Surrogate-model predictions

a film of Pm-3m BaMoO3(111) on P6_3/mmc TaS2(0001) was studied in ML-r2SCAN+rVV10, where its W_sep equals 2.87 J/m^2.

Within ML-r2SCAN+rVV10, P63/mmc Lu(10-11) on P6/mmm ScB2(10-11) is found to have a W_sep of 2.83 J/m^2.

Within ML-r2SCAN+rVV10, I4/mmm Ca4As2O(001) on I213 Hg3S2Cl2(100) is found to have a W_sep of 1.36 J/m^2.

Within ML-r2SCAN+rVV10, Pm-3m NdCd(100) on I-42m Cu2CdSiTe4(001) (remark: this method failed a lab check: work of separation) is found to have a W_sep of 2.15 J/m^2.

a film of Fm-3m Ir(111) on P-62m Pt2Ge(10-10) was studied in ML-r2SCAN+rVV10, where its W_sep equals 3.75 J/m^2.

Within ML-r2SCAN+rVV10, a film of Pbcn W2C(010) on P6_3/mmc Re(10-10) is found to have a W_sep of 5.5 J/m^2.

Within ML-r2SCAN+rVV10, a film of P4/mmm CoPt(001) on P6_3/mmc AuSn(0001) is found to have a W_sep of 3.35 J/m^2.

a film of I4/mcm Co2B(110) on P4/mmm MnIr(101) was studied in ML-r2SCAN+rVV10, where its W_sep equals 4.31 J/m^2.